Surrogate-model predictions

## rhombohedral NaScO2(0001)/orthorhombic disilicon dinitride oxide (100)
estimated r²SCAN+rVV10 results
interfacial work of separation: 1.18 J/m^2

## body-centered cubic tungsten(111)/rhombohedral strontium uranate (01-12)
estimated r²SCAN+rVV10 results
remark: this method failed a lab check: work of separation
interfacial work of separation: 2.44 J/m^2

## orthorhombic perovskite barium titanate (100)/cubic gallium phosphide (110)
estimated r²SCAN+rVV10 results
interfacial work of separation: 0.66 J/m^2

## rhombohedral MgAl2Se4(0001)/rhombohedral indium fluoride (0001)
estimated r²SCAN+rVV10 results
interfacial work of separation: 0.17 J/m^2